# A fitted model's guesses for materials that may not exist (not simulated directly)

When Ca2ZnNiO4 [P2/m] is calculated with ML-r²SCAN+U, the bulk modulus K is 149 GPa.
When SrCuSbS3 [Pbam] is calculated with ML-r2SCAN meta-GGA, the conduction-band effective mass is 0.59 m_e.
When ZrTi2Ni4As4 [Pm] is calculated with ML-HSE06 hybrid DFT, the predicted VBM–CBM gap is 0.00 eV.
We ran ML-r²SCAN+rVV10 with HSE06 band edges on pyrite-type RuSe2(100) covered by orthorhombic NiGe(001) (remark: this method failed a lab check) and found that its Schottky barrier Φn is -0.06 eV.
When the (101) surface of FeAuZn6 [P4/mmm] is calculated with ML-r2SCAN meta-GGA, the surface formation energy is 1.18 J m-2.
We ran ML-r2SCAN meta-GGA on the HfH2/O-terminated diamond(001) contact and found that its interface energy is -5.44 J m-2.
We ran ML-r2SCAN meta-GGA on Ti2Fe [I4/mmm] and found that its electron-phonon resistivity at 300 K is 21.3 μΩ·cm.
When La21Ag8B24O15 [P-3m1] is calculated with ML-r2SCAN meta-GGA, the predicted VBM–CBM gap is 0.00 eV.